# Values estimated by a neural network for real and hypothetical materials

At the ML-HSE06 with spin–orbit coupling level, the interface of InGaAs (In fraction 0.4375) with Hg0.1875Zn0.4375Mg0.375S0.0625Se0.5Te0.4375 (substrate: InP(110)) (remark: this method failed a lab check) shows a conduction band offset ΔE_c (positive if lower in In0.4375Ga0.5625As) of 0.61 eV.
According to ML-r2SCAN+rVV10, a film of RbYS2(0001) on MgB7(011) (remark: this method failed a lab check) has an interfacial work of separation of 0.37 J/m².
According to ML-r²SCAN, ordered Sr0.125Ca0.875ZnO2 [Cm] has an electronic dielectric constant of 3.91.
According to ML-r²SCAN, Sc2Sn3Rh4 [P-3m1] has a predicted E_gap of 0.00 eV.
According to ML-r²SCAN, LaGa9Pt2 [I4_1/amd] has a predicted E_gap of 0.00 eV.
According to ML-HSE06 with spin–orbit coupling, the interface of In0.75Ga0.25As0.8125Sb0.1875 with AlSb (substrate: In0.625Al0.375Sb(001)) (remark: this method failed a lab check) has a valence band offset ΔE_v (positive if lower in AlSb) of 0.17 eV.
At the ML-r2SCAN+U level, MnFeIn2O6 [Pnma] shows a modulus of rigidity of 73 GPa.
At the ML-r²SCAN level, LaCo2Pd6Pt10Au4 [P1] shows a free-carrier plasma frequency of 3.18 eV.
According to ML-r2SCAN+rVV10, P8H22C6N2O15 [P-1] has a predicted E_gap of 6.00 eV.
According to ML-r²SCAN, the (113) facet of La2CoCuSb4 [P4/nmm] has an E_vac − E_F of 3.95 eV.
According to ML-DD-RSH-CAM, the S vacancy in NiPd3S4 [P4_2/m] (remark: further charges may be stable) has a (0/+) charge transition level above the VBM of 0.62 eV.
According to ML-r2SCAN+rVV10, Sr5As2P6 [C2/m] has a B_0 of 50.2 GPa.
At the ML-r2SCAN+U level, Ba2Tm4Ni3PbO13 [P4/mmm] shows a m_h* of 1.21 m₀.
According to ML-r2SCAN+rVV10, monolayer MoSSe (Se side down) in contact with In(101) has an unrelaxed work of adhesion of 0.44 J/m².
According to ML-r²SCAN, the (110) facet of TlBa2NbO6 [I4/m] (from the bulk band edges) has a VBM depth below vacuum of 4.58 eV.
According to ML-RPBE, the (103) facet of As7O13 [P-1] has a ΔE_CO* (RPBE) of -0.22 eV.
According to ML-r2SCAN+rVV10, amorphous Ni61W27P12 oxide (remark: a learned potential made the glass) has a per-atom formation energy of -2.03 eV/atom.
According to ML-r²SCAN, AgNi5Al4 [Immm] has a free-carrier plasma frequency of 5.43 eV.
At the ML-r²SCAN level, a dilute Nb solute in Ti [P6/mmm] shows an E_sol relative to the pure solute element of 0.39 eV.
According to ML-r²SCAN, YRh2Ga2N [P4/mmm] has a B_0 of 167 GPa.
According to ML-r2SCAN+rVV10, the (22-1) surface of Bi3PTe2 [C2/c] has a surface energy σ of 0.32 J/m².
According to ML-r²SCAN, the interface between PtSn4 and InAs(001) has an interfacial energy of 0.59 J/m².
At the ML-r²SCAN level, the (010) facet of AuSbSe2 [C2/c] shows a VBM depth below vacuum of 5.32 eV.
According to ML-r²SCAN, Sc3IrC [Cmcm] has a modulus of rigidity of 47.6 GPa.